Estimated by a model fitted to DFT

At the estimated r2SCAN+rVV10 level, Cd(0001) bonded to BN(110) (zinc blende structure) (remark: this method failed its lab check) shows a work of separation of 0.6 J/m². At the estimated r2SCAN+rVV10 level, Cmcm TiSi2(001) on a P63/mmc PdTe(10-10) substrate shows a work of separation of 1.8 J/m². At the estimated r2SCAN+rVV10 level, P63/mmc Ru(0001) on a C2/m Nb6C5(021) substrate shows a work of separation of 4.1 J/m². At the estimated r2SCAN+rVV10 level, Fm-3m Pb(100) on I4/mcm Cr5B3(001) shows a work of separation of 2.6 J/m². According to estimated r2SCAN+rVV10, Pm-3m TiIr3(110) on a Fm-3m Au(100) substrate has a work of separation of 3.6 J/m². At the estimated r2SCAN+rVV10 level, Pt(111) bonded to NiGe(011) (MnP structure) (remark: this method has passed no lab check, and failed one on pairs that react) shows a work of separation of 3.4 J/m². At the estimated r2SCAN+rVV10 level, I4/mmm Hf3Te2(001) on a P63/mmc Zn(0001) substrate shows a work of separation of 0.5 J/m². According to estimated r2SCAN+rVV10, Fm-3m Ir2P(100) on I4/mcm Ir3Si(001) has a work of separation of 5.3 J/m².